* MgV2Se3 (P-6m2), Au on Se's site, in the growth that favours it most: ML-r2SCAN+rVV10 with HSE06 band edges (remark: further charges may be stable) E<sub>f</sub>(q = -1, E<sub>F</sub> = E<sub>VBM</sub>) 2.91 eV
* GaAl<sub>2</sub>Sb<sub>3</sub> (Cc), substitutional Si on the Ga site (Si<sub>Ga</sub>), in the growth that favours it most: ML-r2SCAN+rVV10 with HSE06 band edges (remark: further charges may be stable) E<sub>f</sub>(q = -1, E<sub>F</sub> = E<sub>VBM</sub>) 2.88 eV
* SiAs4Se8 (F-43m), F on Se's site, in the growth that favours it most: ML-r2SCAN+rVV10 with HSE06 band edges (remark: further charges may be stable) E<sub>f</sub>(q = -1, E<sub>F</sub> = E<sub>VBM</sub>) 1.88 eV
* ordered Sn<sub>0.75</sub>Ge<sub>1.25</sub>S<sub>3</sub> (I4<sub>1</sub>/a), substitutional Al on the Sn site (Al<sub>Sn</sub>), in the growth that favours it most: ML-r2SCAN+rVV10 with HSE06 band edges (remark: further charges may be stable) E<sub>f</sub>(q = -1, E<sub>F</sub> = E<sub>VBM</sub>) 2.15 eV
* LiCa<sub>2</sub>C<sub>3</sub>H (P4/mbm), substitutional Rh on the C site (Rh<sub>C</sub>), in the growth that favours it most: ML-r2SCAN with HSE06 band edges (remark: further charges may be stable) E<sub>f</sub>(q = -1, E<sub>F</sub> = E<sub>VBM</sub>) 3.60 eV
* Sr<sub>2</sub>NbN<sub>3</sub> (C2/c), substitutional W on the Nb site (W<sub>Nb</sub>), in the growth that favours it most: ML-r2SCAN with HSE06 band edges (remark: further charges may be stable) E<sub>f</sub>(q = -1, E<sub>F</sub> = E<sub>VBM</sub>) 3.49 eV
* BiInS<sub>3</sub> (R3m), substitutional Pt on the Bi site (Pt<sub>Bi</sub>), in the growth that favours it most: ML-r2SCAN+rVV10 with HSE06 band edges (remark: further charges may be stable) E<sub>f</sub>(q = -1, E<sub>F</sub> = E<sub>VBM</sub>) 1.94 eV
* Nd2BaHfO6 (P21/c), Al on Hf's site, in the growth that favours it most: ML-r2SCAN with HSE06 band edges (remark: further charges may be stable) E<sub>f</sub>(q = -1, E<sub>F</sub> = E<sub>VBM</sub>) 3.31 eV
* Ra2LaTaO6 (P21/c), Nb on La's site, in the growth that favours it most: ML-r2SCAN with HSE06 band edges (remark: further charges may be stable) E<sub>f</sub>(q = -1, E<sub>F</sub> = E<sub>VBM</sub>) 6.27 eV
* yttrium niobate (YNbO<sub>4</sub>) (I4<sub>1</sub>/a), substitutional N on the O site (N<sub>O</sub>), in the growth that favours it most: ML-r2SCAN with HSE06 band edges (remark: further charges may be stable) E<sub>f</sub>(q = -1, E<sub>F</sub> = E<sub>VBM</sub>) 4.63 eV
* RbHg2AlTe4 (I-42m), Ga on Te's site, in the growth that favours it most: ML-r2SCAN+rVV10 with HSE06 band edges (remark: further charges may be stable) E<sub>f</sub>(q = -1, E<sub>F</sub> = E<sub>VBM</sub>) 2.79 eV
* stannite Cu<sub>2</sub>CdSnTe<sub>4</sub>, substitutional F on the Te site (F<sub>Te</sub>), in the growth that favours it most: ML-r2SCAN+rVV10 with HSE06 band edges (remark: further charges may be stable) E<sub>f</sub>(q = -1, E<sub>F</sub> = E<sub>VBM</sub>) 2.09 eV
* K<sub>2</sub>In<sub>2</sub>CdS<sub>4</sub> (P-1), In-on-K antisite (In<sub>K</sub>), in the growth that favours it most: ML-r2SCAN+rVV10 with HSE06 band edges (remark: further charges may be stable) E<sub>f</sub>(q = -1, E<sub>F</sub> = E<sub>VBM</sub>) 3.06 eV
* ZnP2 (P21/c), O on P's site, in the growth that favours it most: ML-r2SCAN with HSE06 band edges (remark: further charges may be stable) E<sub>f</sub>(q = -1, E<sub>F</sub> = E<sub>VBM</sub>) 3.06 eV
* Sc2TeSe2 (Immm), N on Se's site, in the growth that favours it most: ML-r2SCAN+rVV10 with HSE06 band edges (remark: further charges may be stable) E<sub>f</sub>(q = -1, E<sub>F</sub> = E<sub>VBM</sub>) 1.70 eV
* SrZnPF (P4/nmm), interstitial H, in the growth that favours it most: ML-r2SCAN with HSE06 band edges (remark: further charges may be stable) E<sub>f</sub>(q = -1, E<sub>F</sub> = E<sub>VBM</sub>) 3.50 eV
* SrSc<sub>2</sub>(SeO<sub>3</sub>)<sub>4</sub> (P-1), substitutional F on the O site (F<sub>O</sub>), in the growth that favours it most: ML-r2SCAN with HSE06 band edges (remark: further charges may be stable) E<sub>f</sub>(q = -1, E<sub>F</sub> = E<sub>VBM</sub>) 4.59 eV
* LaCuSe2 (P21/c), F on Se's site, in the growth that favours it most: ML-r2SCAN with HSE06 band edges (remark: further charges may be stable) E<sub>f</sub>(q = -1, E<sub>F</sub> = E<sub>VBM</sub>) 4.15 eV
* Ba<sub>5</sub>Sb<sub>4</sub> (Cmce), substitutional O on the Sb site (O<sub>Sb</sub>), in the growth that favours it most: ML-r2SCAN+rVV10 with HSE06 band edges (remark: further charges may be stable) E<sub>f</sub>(q = -1, E<sub>F</sub> = E<sub>VBM</sub>) 2.21 eV
* CaZnGe<sub>2</sub>O<sub>6</sub> (C2/c), substitutional F on the O site (F<sub>O</sub>), in the growth that favours it most: ML-r2SCAN with HSE06 band edges (remark: further charges may be stable) E<sub>f</sub>(q = -1, E<sub>F</sub> = E<sub>VBM</sub>) 5.32 eV
* Au<sub>2</sub>HgSiTe<sub>2</sub>Se<sub>2</sub> (C2), substitutional N on the Te site (N<sub>Te</sub>), in the growth that favours it most: ML-r2SCAN+rVV10 with HSE06 band edges (remark: further charges may be stable) E<sub>f</sub>(q = -1, E<sub>F</sub> = E<sub>VBM</sub>) 3.85 eV
* In<sub>3</sub>AsSe<sub>3</sub> (Cm), substitutional I on the Se site (I<sub>Se</sub>), in the growth that favours it most: ML-r2SCAN+rVV10 with HSE06 band edges (remark: further charges may be stable) E<sub>f</sub>(q = -1, E<sub>F</sub> = E<sub>VBM</sub>) 2.38 eV
* keutschite (AgCu<sub>2</sub>AsS<sub>4</sub>), substitutional Si on the As site (Si<sub>As</sub>), in the growth that favours it most: ML-r2SCAN with HSE06 band edges (remark: further charges may be stable) E<sub>f</sub>(q = -1, E<sub>F</sub> = E<sub>VBM</sub>) 0.71 eV
* Bi(HSeO<sub>3</sub>)(SeO<sub>3</sub>) (Cc), substitutional Zr on the Bi site (Zr<sub>Bi</sub>), in the growth that favours it most: ML-r2SCAN+rVV10 with HSE06 band edges (remark: further charges may be stable) E<sub>f</sub>(q = -1, E<sub>F</sub> = E<sub>VBM</sub>) 4.78 eV